Estimated by a model fitted to DFT

monoclinic hafnium(IV) oxide, Ag(Hf)-O(i) pair by ML-predicted HSE06 (remark: shallow levels aren't counted) => donor level (0/+1) above Ev 0.97 eV